Estimates, from a fitted model

# ML-estimated volume per atom [Å³ per atom]; ML-estimated nanoindentation hardness [GPa]; ML-estimated bulk modulus B [GPa]
SrClBr = 29 0.46 35
P6H3N5 = 13.6 5.7 28
LiNi = 11.7 1.7 79
Na2Se3 = 25 1.0 21
MnP6H7S3N5 = 14.3 2.8 21
RbMg4N5 = 14.1 5.4 70
Sb2PAuO9 = 14.0 5.8 53
CdTeGeH4O = 16.1 1.6 19
TlAg3C4SN2O2 = 17.4 1.6 22
Ni2ScBiO6 = 11.2 9 170
VP3H9C3O3 = 11.6 2.2 14
TiSeO7S2 = 14.2 3.9 28
Al4PtGeS10 = 21 3.7 47
As3BrC2H2Mn = 18.2 2.5 19
MnH8Hg4Cl2 = 15.9 0.8 22
KO3PdY = 14.7 6.2 90
LaIn3B4S12 = 20 2.9 46
NiH4C6N2OF2 = 10.6 2.6 18
Cu6S5Se2PbO8 = 15.3 2.9 52
KVH3PO3 = 12.6 3.6 29
Cu2Bi2Ge4O13 = 13.3 5.2 65
monoclinic ScRhSe0.15O2.85 (space group P2_1/c) = 10.9 13 200
KPdF3 = 15.1 2.0 67
SiCrP3S11 = 24 2.3 19